Machine-learning estimates, not calculations

[ML-predicted r2SCAN+rVV10] CrB-type TaB(001) on top of cubic Ir(110): separation work = 6.12 J/m²
[ML-predicted r2SCAN+rVV10] fcc Cu(110) on top of tetragonal BaSrTi2O6(100) [perovskite (110)] (remark: this method failed a lab check: work of separation): separation work = 1.04 J/m²
[ML-predicted r2SCAN+rVV10] B2 TbMg(110) on top of rhombohedral Cs2O(10-14) (remark: this method failed a lab check: work of separation): separation work = 1.04 J/m²
[ML-predicted r2SCAN+rVV10] cubic LaRu2(100) on top of cubic ScS(100): separation work = 1.88 J/m²
[ML-predicted r2SCAN+rVV10] F-43m InP(111)A on P63mc CdS(0001)B: separation work = 1.66 J/m²
[ML-predicted r2SCAN+rVV10] orthorhombic BaPd(010) on top of tetragonal TiAl(110): separation work = 1.03 J/m²
[ML-predicted r2SCAN+rVV10] A15 Nb3Te(110) on top of monoclinic NbSb2(001): separation work = 3.61 J/m²
[ML-predicted r2SCAN+rVV10] tetragonal TaO2(100) on top of hexagonal BaAgSb(0001) (remark: this method failed a lab check: work of separation): separation work = 0.75 J/m²
[ML-predicted r2SCAN+rVV10] hexagonal Zn(10-10) on top of rhombohedral SmSI(0001) (remark: this method failed a lab check: work of separation): separation work = 0.35 J/m²
[ML-predicted r2SCAN+rVV10] rhombohedral MgAl2Se4(0001) on top of hexagonal MoSe2(0001): separation work = 0.25 J/m²
[ML-predicted r2SCAN+rVV10] fcc Al(111) on top of tetragonal Cu2ZnGeS4(110) (remark: this method failed a lab check: work of separation): separation work = 0.87 J/m²
[ML-predicted r2SCAN+rVV10] orthorhombic ZrPtGe(001) on top of monoclinic As2Te3(100) (remark: this method failed a lab check: work of separation): separation work = 1.08 J/m²